Q: What does ML-DFT-r2SCAN give for Fe3Pt4 in #146?
A: The shear modulus is 60 GPa.